sinoite-type Si2N2O(010)–Al(001) interface; ML-r²SCAN+rVV10 with HSE06 band edges; electron barrier: 3.8 eV
MgZn4Ag (F-43m, no. 216); ML-r²SCAN; plasma frequency: 6.6 eV
β-(In0.125Ga0.875)2O3–β-(Al0.75Ga0.25)2O3 heterointerface, (010) orientation, at the in-plane lattice constant of β-Ga2O3; an ML model of a dielectric-dependent hybrid with spin–orbit coupling (remark: this method failed a lab check); hole barrier from the first layer into the second: 0.1 eV
Ni7Nb2Au (P-1, no. 2); ML-r²SCAN; plasma frequency: 2.7 eV
Mg4Zn4Cd2Te5Se5 (P-3m1, no. 164); ML-r²SCAN; energy of formation: -0.9 eV per atom
Be2CoSiGe2As6 (I-42d, no. 122), interstitial Co (Co_i), at the allowed chemical potentials that minimize its formation energy; ML-r²SCAN with HSE06 band edges (remark: further charges may be stable); formation energy with Fermi level in mid gap: 2.2 eV
YRh5/InAlP2(001) Schottky junction; ML-r²SCAN with HSE06 band edges (remark: this method failed a lab check); electron barrier: 1.0 eV
Sb2OSe2 (P-1, no. 2); ML-r²SCAN and r²SCAN+rVV10; static permittivity: 31
Cu3Au(111) on BaO-ended BaZrO3(001) (cubic perovskite structure); ML-r²SCAN+rVV10 with HSE06 band edges; electron barrier: 2.1 eV
glassy Ta0.65Zr0.18B0.17O1.36N0.58; ML-r²SCAN (remark: a learned potential made the glass); static dielectric constant: 21
Ni2V3Mo(PO4)6 (P1, no. 1); ML-r²SCAN+U; bulk modulus: 149 GPa
SrTh3C2P2 (F-43m, no. 216); ML-PBEsol; energy of formation: -0.7 eV per atom
glassy Te74S12Sb7Si7; ML-r²SCAN+rVV10 (remark: a learned potential made the glass); density: 5.2 g/cm³
Cmcm Gd3NbO7(010) covered by P-6m2 WN(10-12); ML-r²SCAN+rVV10 with HSE06 band edges (remark: this method failed a lab check; 4f levels left out); electron barrier: 1.3 eV
Cu2CdSnSe2S2 (Fmm2, no. 42), Se vacancy defect (Vac_Se), at the allowed chemical potentials that minimize its formation energy; ML-r²SCAN with HSE06 band edges (remark: further charges may be stable); formation energy with Fermi level in mid gap: 1.1 eV
glassy Ge40S10Se50; ML-r²SCAN+rVV10 (remark: a learned potential made the glass); density: 4.3 g/cm³